1. stack of two Ti2AsTe2 monolayers: ML-r2SCAN+rVV10 (remark: this method failed a lab check) work of adhesion (Wad) 0.371 J m⁻²
2. Cs4As3 [Cmcm], (112) surface: ML-r2SCAN+rVV10 specific surface energy 0.27 J m⁻²
3. F24Ga3Pb4Y [#31], calculated at 300 K: ML-r2SCAN+U phonon thermal conductivity of the isotopically pure crystal 0.87 W/mK
4. IrTiZr glass (atomic ratio Ir:Ti:Zr = 50:31:19): ML-r2SCAN meta-GGA (remark: a learned potential made the glass) density (d) 12.37 g/cc